Q: What does ML-r2SCAN+rVV10 with HSE06 band edges give for the single-layer GaS/Ag(110) interface (remark: this method failed a lab check)?
A: The n-type Schottky barrier is 0.39 eV.

Task: estimate the ML-r2SCAN+rVV10 with HSE06 band edges result for the single-layer MoS2/ZrSiSe interface (remark: this method failed a lab check).
Answer: n-type Schottky barrier 0.81 eV

Q: What does ML-r2SCAN+rVV10 with HSE06 band edges give for the single-layer PbI2/Re(0001) interface (remark: this method failed a lab check)?
A: The n-type Schottky barrier is -0.09 eV.

Q: What does ML-r2SCAN+rVV10 with HSE06 band edges give for monolayer GaS on AuIn2(111) (remark: this method failed a lab check)?
A: The n-type Schottky barrier is 0.60 eV.

Q: What does ML-r2SCAN+rVV10 with HSE06 band edges give for monolayer ZrSe2 on Au(111) (remark: this method failed a lab check)?
A: The n-type Schottky barrier is 0.26 eV.

Q: What does ML-r2SCAN+rVV10 with HSE06 band edges give for monolayer BiOCl on RuO2(110) (remark: this method failed a lab check)?
A: The n-type Schottky barrier is 0.52 eV.

Task: estimate the ML-r2SCAN+rVV10 with HSE06 band edges result for the single-layer MoSSe (Se side down)/Ta2Se interface (remark: this method failed a lab check).
Answer: n-type Schottky barrier 0.41 eV

Task: estimate the ML-r2SCAN+rVV10 with HSE06 band edges result for the single-layer ZrS3/NbS2 interface (remark: this method failed a lab check).
Answer: n-type Schottky barrier 1.46 eV

Task: estimate the ML-r2SCAN+rVV10 with HSE06 band edges result for monolayer MoSSe (S side down) on Sc(0001) (remark: this method failed a lab check).
Answer: n-type Schottky barrier 0.64 eV

Q: What does ML-r2SCAN+rVV10 with HSE06 band edges give for the single-layer α-In2Se3 (octahedral In down)/V(110) interface (remark: this method failed a lab check)?
A: The n-type Schottky barrier is 0.38 eV.

Q: What does ML-r2SCAN+rVV10 with HSE06 band edges give for the single-layer PtTe2/Zr(0001) interface (remark: this method failed a lab check)?
A: The n-type Schottky barrier is 1.00 eV.

Q: What does ML-r2SCAN+rVV10 with HSE06 band edges give for the single-layer SnO/NbS2 interface (remark: this method failed a lab check)?
A: The n-type Schottky barrier is 3.25 eV.

Task: estimate the ML-r2SCAN+rVV10 with HSE06 band edges result for the single-layer WSSe (Se side down)/Cu3Au(111) interface (remark: this method failed a lab check).
Answer: n-type Schottky barrier 0.91 eV

Q: What does ML-r2SCAN+rVV10 with HSE06 band edges give for monolayer PtSe2 on Cr(110) (remark: this method failed a lab check)?
A: The n-type Schottky barrier is 1.24 eV.

Task: estimate the ML-r2SCAN+rVV10 with HSE06 band edges result for monolayer MoSe2 on 1T-TaSe2 (remark: this method failed a lab check).
Answer: n-type Schottky barrier 1.13 eV

Task: estimate the ML-r2SCAN+rVV10 with HSE06 band edges result for the single-layer PtTe2/ZrSiS interface (remark: this method failed a lab check).
Answer: n-type Schottky barrier 0.85 eV